At the ML model of the study of adsorption in HSE06 (starting from r2SCAN's structures) level, a (107) slab of Cu5Pd6Se in Immm shows an adsorption energy of Cl by HSE06 of -0.87 eV.